Machine-learning estimates, not calculations

1. V5Si3(100) (I4/mcm) on a ScAuSn(100) (F-43m) substrate: ML-r²SCAN+rVV10 (remark: this method failed a lab check: work of separation) work of separation 2.6 J/m²